Q: What does ML-r2SCAN give for Na3Ba(O2)4 (space group I4/mmm)?
A: The bulk modulus K is 42 GPa.

Task: estimate the ML-r2SCAN+rVV10 with HSE06 band edges result for a lithium-for-cesium substitution in ordered CsIn0.5Al0.5F3 (space group Pm) (remark: further charges may be stable).
Answer: charge-state transition level (0/−1) referenced to the VBM 4.1 eV

Q: What does ML-HSE06+SOC give for the InAs/In0.1875Al0.3125Ga0.5Sb interface, (001) orientation, at the in-plane lattice constant of GaAs (remark: this method failed a lab check)?
A: The CBO (second layer − the first layer) is 0.7 eV.

Q: What does ML-r2SCAN+rVV10 give for Ba2HgSe3 (space group Pnma)?
A: The bulk modulus K is 40 GPa.

Q: What does ML-HSE06 on a learned potential's paths give for S migration by the interstitial mechanism in MgZnS2 (space group P-4m2) (path: the easiest)?
A: The migration energy ΔE_m is 0.6 eV.

Task: estimate the ML-HSE06+SOC result for the GaP0.1875As0.8125/AlP0.9375As0.0625 interface, (001) orientation, at the in-plane lattice constant of Al0.5625Ga0.4375P (remark: this method failed a lab check).
Answer: VBO (first layer − the second layer) 1.2 eV

Task: estimate the ML-r2SCAN result for MnAu3(BrO3)6 (space group C2/c).
Answer: electron band mass 5 m_e

Task: estimate the ML-r2SCAN with HSE06 band edges result for the tin vacancy in ordered Sn0.5Si0.5S2 (space group I-4) (remark: further charges may be stable).
Answer: charge-state transition level (0/−1) referenced to the VBM 2.2 eV

Q: What does ML-r2SCAN give for Ta2MoAu6 (space group C222)?
A: The bulk modulus K is 190 GPa.

Q: What does ML-r2SCANh give for RaGa2O3S (space group Imm2)?
A: The total (electronic + ionic) dielectric constant is 11.

Task: estimate the ML-HSE06+SOC result for the Ga0.4375In0.5625As/In0.4375Al0.1875Ga0.375As0.875P0.125 interface, (001) orientation, at the in-plane lattice constant of GaAs (remark: this method failed a lab check).
Answer: CBO (second layer − the first layer) 0.3 eV

Task: estimate the ML-r2SCAN with hybrid band edges result for the a-Ta0.7Lu0.3O2.2–single-layer WS2 interface (remark: a learned potential made the glass; this method failed a lab check).
Answer: CBO (barrier for electrons) 1.2 eV

Task: estimate the ML-r2SCAN+D3 result for amorphous As29Se71 (remark: a learned potential made the glass).
Answer: formation energy per atom (ΔE_f) 0.0 eV per atom

Q: What does ML-HSE06 give for Tl2Po4Ge2Se2S5 (space group P212121)?
A: The optical permittivity ε_opt is 8.

Task: estimate the ML-r2SCAN result for the 4H-SiC(0001)–Sm interface.
Answer: interface energy per unit area 0.9 J m-2

Task: estimate the ML-r2SCAN+rVV10 result for Sr2PaSb3 (space group C2/m).
Answer: electron band mass 2.0 m_e